In place of calculations or measurements, all entries below give a machine-learned model's estimate of what the named method would yield. Some random noise has been added.

In this work, the neutral-state binding energy for the nearest-neighbour pair of the vanadium interstitial and one P atom in place of a host O atom in LaAlO3 at the ML-predicted HSE06 level is 4.2 eV.
With ML-predicted HSE06, the neutral-interstitial binding energy for the defect in germanium made by adding the Mo interstitial to a cluster of two P substituted next to a vacancy is 3.6 eV.
Density functional theory with ML-predicted HSE06 puts the neutral complex binding energy for an extra Pt atom between lattice sites and the Sc_i defect on neighbouring sites in SiGe at 1.5 eV.
Within the ML-predicted r2SCAN approximation, the segregation energy per atom (most stable interface position minus a position inside the semiconductor) for the Y/Si(110) interface with an extra Ag atom between lattice sites (remark: an idealized interface) takes the value -3.4 eV.
ML-predicted r2SCAN+rVV10 | CoAl(110) deposited over 5.3e14 N atoms per square centimetre on ZrO2(-111) (baddeleyite structure) (remark: this method failed a lab check: a work of adhesion's change between two substrates) | relaxed separation work | 1.3 J/m²
The ML-predicted r2SCAN number for the work of separation (relaxed, with the impurity staying on whichever surface gives the lower energy) of Sn(100) in contact with Ga2O3(100) (β-gallia structure) across an interface containing a sheet density of 2.4e14 F atoms per cm² (remark: not checked against measurements) is 0.1 J/m².
The entry for an interface holding 3.7e14 S atoms per square centimetre between Au(001) and scheelite-type CaMoO4(001) (remark: not checked against measurements) records the ML-predicted r2SCAN relaxed work of separation (cost per unit area of detaching the film, with the impurity on the more favourable face) as 0.08 J/m².
We report the ML-predicted r2SCAN segregation energy per atom (most stable interface position minus a position inside the semiconductor) for one Ag atom in an interstitial position located at the Si(110)/Nb boundary (remark: an idealized interface) as -1.66 eV.
According to ML-predicted r2SCAN, the interfacial work of separation for the Au(001)/MgO(001) (rock salt structure) interface with 6.3 atoms/nm² of S (remark: not checked against measurements) equals 0.4 J/m².
If ML-predicted r2SCAN is used for the Co interstitial at the interface between AuCu and Ge(110) (remark: an idealized interface), the resulting interfacial segregation energy (energy at the preferred interface site, taking the semiconductor interior as zero) is -0.90 eV.
Method: ML-predicted r2SCAN; property: separation energy per unit area (after relaxation, impurity kept on the side that minimizes the energy); structure: Ba(110) on Ni2Si(210) (Co2Si structure) with 8.9e14 atoms/cm² of Ti between them (remark: not checked against measurements); value: 1.3 J/m2.
Using ML-predicted HSE06, we find that the pair binding energy for W on the Ge sublattice directly beside an extra Co atom between lattice sites in GeO2 (P3121) (remark: all defects neutral) is 3.25 eV.
The ML-predicted HSE06 data give the pair stabilization energy (energy saved by combining two neutral defects into a neutral complex) for a complex of a single Bi atom replacing Zr and H at an interstitial site at nearest-neighbour separation in monoclinic ZrO2 as about 1.6 eV.
For Li substituting for Ge paired with one Re atom in place of a host Si atom at nearest-neighbour distance in SiGe, ordered as zinc blende (the real alloy is random), the neutral-pair binding energy (positive when the pair is more stable than its separate neutral parts) expected from ML-predicted HSE06 is 3.0 eV.
